# Predictions of a model fitted to DFT for possibly hypothetical materials (not first-principles results)

| compound | symmetry | case | functional | remark | result |
|---|---|---|---|---|---|
| Ba14SrIr(332) surface | Imm2 | - | ML-DFT-r2SCAN | - | surface energy per unit area 0.3 J/m2 |
| CsCaBiBr6 | P312 | - | ML-r2SCAN+rVV10 | - | hole mass 12 m₀ |
| Cs2Tl2PtSe6 | C2/m | - | ML-DFT-HSE06 | - | predicted bandgap 1.4 eV |
| S60Si19Sb12Ca9 glass | - | - | ML-r2SCAN+D3 | a learned potential made the glass | predicted E_g (without band tails) 2.5 eV |
| Zr4Zn3Al(401) surface | Pmmm | - | ML-r2SCAN+rVV10 | - | surface energy per unit area 2.0 J/m2 |
| Ce2SnTe4 | R-3m | (0001) surface, from the bulk band edges | ML-r2SCAN+rVV10 | - | ionization potential (IP) 5.4 eV |
| SrFe8Sc4V2O24 | P-3m1 | - | ML-r2SCAN+U | - | hole mass 2.9 m₀ |
| Sr3Ca2Mg10W5N20 | I4cm | - | ML-DFT-r2SCAN | - | electronic dielectric constant 5.1 |
| Nb(110)–1L MoSe2 interface | - | - | ML-r2SCAN+rVV10 | - | unrelaxed W_sep 1.7 J/m2 |
| Fe2MnTe6 | Imma | - | ML-r2SCAN+D4 | - | B_0 33 GPa |
| Zr(0001) on LaAlO3(10−10) (rhombohedral perovskite structure) | - | - | ML-r2SCAN+rVV10 with HSE06 band edges | - | φ_Bn 1.2 eV |
| TaNiAgGe | P4/nmm | - | ML-DFT-r2SCAN | - | plasma energy 3.5 eV |